Estimates for ideal, clean interfaces

crystal; theory; remark; result
LaCuOSe (102) (P4/nmm)/NbFeSb (110) (F-43m) stack; surrogate r2SCAN+rVV10; -; ideal work of separation (W_sep) 1.42 J m⁻²
rock salt-structured NbC (001)–Hf (0001) interface; surrogate r2SCAN+rVV10; this method has passed no lab check, and failed one on pairs that react; separation work 3.61 J m⁻²
LaTe (100) (Fm-3m)/Ni (110) (Fm-3m) stack; surrogate r2SCAN+rVV10; -; ideal work of separation (W_sep) 2.45 J m⁻²
Pnma SrHfO3(010) on I4/mmm Ba3In2O6(001); surrogate r2SCAN+rVV10; -; ideal work of separation (W_sep) 2.75 J m⁻²
ZrTe3 (001) (P21/m)/NaMgAs (001) (P4/nmm) stack; surrogate r2SCAN+rVV10; this method failed a lab check: work of separation; ideal work of separation (W_sep) 0.4 J m⁻²
PrHg (111) (Pm-3m)/Ru (0001) (P63/mmc) stack; surrogate r2SCAN+rVV10; -; ideal work of separation (W_sep) 3.13 J m⁻²
W(110) on CoSi2(110) (fluorite structure); surrogate r2SCAN+rVV10; this method has passed no lab check, and failed one on pairs that react; separation work 4.63 J m⁻²
P-6m2 WC(10-10) on Cmcm NbB(111); surrogate r2SCAN+rVV10; -; ideal work of separation (W_sep) 4.89 J m⁻²
Cu3Al (001) (Pmmn)/LaAsTe (001) (Pnma) stack; surrogate r2SCAN+rVV10; this method failed a lab check: work of separation; ideal work of separation (W_sep) 1.39 J m⁻²
GeS (100) (Pnma)/Mg3BN3 (10-12) (P63/mmc) stack; surrogate r2SCAN+rVV10; -; ideal work of separation (W_sep) 1.52 J m⁻²
I4/mmm In(101) on Pm-3m MgPd(110); surrogate r2SCAN+rVV10; -; ideal work of separation (W_sep) 1.83 J m⁻²
ThN (111) (Fm-3m)/LiPd (0001) (P-6m2) stack; surrogate r2SCAN+rVV10; -; ideal work of separation (W_sep) 3.84 J m⁻²
TaC (100) (Fm-3m)/MoS2 (0001) (R3m) stack; surrogate r2SCAN+rVV10; this method failed a lab check: work of separation; ideal work of separation (W_sep) 0.73 J m⁻²
SnO2 (101) (P42/mnm)/ZnTe (110) (F-43m) stack; surrogate r2SCAN+rVV10; -; ideal work of separation (W_sep) 0.59 J m⁻²
Al (100) (Fm-3m)/LaPb3 (100) (Pm-3m) stack; surrogate r2SCAN+rVV10; -; ideal work of separation (W_sep) 1.54 J m⁻²
Mo-terminated CuAl2-structured Mo2B (001)–Sc (0001) interface; surrogate r2SCAN+rVV10; this method has passed no lab check, and failed one on pairs that react; separation work 4.15 J m⁻²
ScNi2 (100) (Fd-3m)/RhSi (111) (P213) stack; surrogate r2SCAN+rVV10; -; ideal work of separation (W_sep) 4.22 J m⁻²
Fm-3m Ir2P(111) on Fm-3m Al(100); surrogate r2SCAN+rVV10; -; ideal work of separation (W_sep) 3.85 J m⁻²
Nb2C (201) (Pnma)/TiC (100) (Fm-3m) stack; surrogate r2SCAN+rVV10; -; ideal work of separation (W_sep) 3.93 J m⁻²
SiTe2 (01-11) (P-3m1)/Ba3SnO (110) (Pm-3m) stack; surrogate r2SCAN+rVV10; -; ideal work of separation (W_sep) 1.33 J m⁻²
HfC (100) (Fm-3m)/FeNi3 (100) (Pm-3m) stack; surrogate r2SCAN+rVV10; -; ideal work of separation (W_sep) 3.1 J m⁻²
HfO2 (111) (baddeleyite type)–Ca (111) interface; surrogate r2SCAN+rVV10; this method failed a lab check: a work of adhesion's change between two substrates; separation work 1.28 J m⁻²
W (111) (Im-3m)/SrPd5 (11-21) (P6/mmm) stack; surrogate r2SCAN+rVV10; -; ideal work of separation (W_sep) 3.99 J m⁻²
Li2S (111) (Fm-3m)/Ag2SeO4 (001) (Fddd) stack; surrogate r2SCAN+rVV10; -; ideal work of separation (W_sep) 0.68 J m⁻²
Al3Sc(111) on W5Si3(101) (W5Si3 structure); surrogate r2SCAN+rVV10; this method has passed no lab check, and failed one on pairs that react; separation work 3.36 J m⁻²
P6/mmm LaGa2(10-11) on Pnma Sn2S3(001); surrogate r2SCAN+rVV10; this method failed a lab check: work of separation; ideal work of separation (W_sep) 1.31 J m⁻²
P21/c MoO2(10-1) on Pmmn TaNi3(100); surrogate r2SCAN+rVV10; -; ideal work of separation (W_sep) 2.54 J m⁻²
MoO2 (10-1) (P21/c)/Na2Se (111) (Fm-3m) stack; surrogate r2SCAN+rVV10; this method failed a lab check: work of separation; ideal work of separation (W_sep) 0.62 J m⁻²
TaNi2 (001) (I4/mmm)/Ti (0001) (P63/mmc) stack; surrogate r2SCAN+rVV10; -; ideal work of separation (W_sep) 4.81 J m⁻²
V2C (110) (Pbcn)/BN (110) (F-43m) stack; surrogate r2SCAN+rVV10; this method failed a lab check: work of separation; ideal work of separation (W_sep) 3.32 J m⁻²
Ta-terminated TaN (0001) (ε-TaN type)–Pb (001) interface; surrogate r2SCAN+rVV10; this method has passed no lab check, and failed one on pairs that react; separation work 3.02 J m⁻²
LaN (100) (Fm-3m)/InAs (100) (F-43m) stack; surrogate r2SCAN+rVV10; -; ideal work of separation (W_sep) 1.08 J m⁻²